Surrogate-model predictions

According to ML-predicted HSE06, Li on Zr's site next to Re on Zr's site in ZrSiO4 [I41/amd] (remark: shallow levels aren't counted) has a transition level below conduction band (+2/0) of 5.68 eV.

At the estimated HSE06 level, a complex of Cl at a N site and Zr replacing an Al atom in wurtzite AlN [P63mc] (remark: shallow levels aren't counted) shows a +2/+1 level below the conduction band minimum of 1.9 eV.

At the ML-HSE06 level, the Mo_Hf-Li_i complex in monoclinic HfO2 (remark: shallow levels aren't counted) shows a transition level below conduction band (0/-2) of 0.5 eV.

According to estimated HSE06, a complex of Ca on the Si sublattice and a single Hf atom replacing Si at nearest-neighbour separation in quartz (SiO2) [P3221] (remark: shallow levels aren't counted) has a E_C − ε(0/-1) of 4.72 eV.

At the surrogate HSE06 level, substitutional Hf on the Zn sublattice paired with substitutional Na on the Ga sublattice in InGaZnO4 [P2/m] (an ordered alloy) (remark: shallow levels aren't counted) shows a distance of the +1/0 level below the conduction band of 2.51 eV.

According to ML-predicted HSE06, the 1NN complex of the Co interstitial with substitutional Hf on the Al site in theta-Al2O3 (remark: shallow levels aren't counted) has a -1/-2 transition level relative to the CBM (downward) of 0.05 eV.

According to ML-predicted HSE06, a Sn_Zn substitution next to a Se vacancy in zinc-blende ZnSe (remark: shallow levels aren't counted) has a +2/0 thermodynamic level below the CBM of 0.96 eV.

At the ML-estimated HSE06 level, N on O's site next to S on O's site in rutile SnO2 [P42/mnm] (remark: shallow levels aren't counted) shows a ε(+4/+3) measured down from the conduction band edge of 2.25 eV.

At the surrogate HSE06 level, an extra, interstitial Fe atom paired with interstitial O in wurtzite GaN (remark: shallow levels aren't counted) shows a transition level below conduction band (+1/0) of 1 eV.

According to surrogate HSE06, a C_O substitution paired with a H atom at an interstitial site in alpha-quartz GeO2 [P3121] (remark: shallow levels aren't counted) has a charge transition level (+3/+1) below the conduction band minimum of 4.05 eV.

According to ML-HSE06, a C interstitial paired with interstitial H in β-Si3N4 (remark: shallow levels aren't counted) has a charge transition level (+2/+1) below the conduction band minimum of 5.31 eV.

According to ML-HSE06, Li on Mg's site next to Zr on Mg's site in rock-salt MgO (remark: shallow levels aren't counted) has an energy of the 0/-1 transition below the conduction band bottom of 0.55 eV.

At the estimated HSE06 level, Ga on Si's site next to interstitial Cl in HfSiO4 [I41/amd] (remark: shallow levels aren't counted) shows a ε(+1/0) measured down from the conduction band edge of 6.23 eV.

According to ML-HSE06, the C_i-Cr_i pair in CaF2 [Fm-3m] (remark: shallow levels aren't counted) has an energy of the +3/+2 transition below the conduction band bottom of 6.28 eV.

At the ML-HSE06 level, a single F atom replacing S and one Sr atom in place of a host W atom side by side in 2H-WS2 (remark: shallow levels aren't counted) shows a 0/-1 level below the conduction band minimum of 1.15 eV.

At the ML-HSE06 level, interstitial Cr next to interstitial Ni in Si2N2O [Cmc21] (remark: shallow levels aren't counted) shows a transition level below conduction band (-1/-2) of 0.34 eV.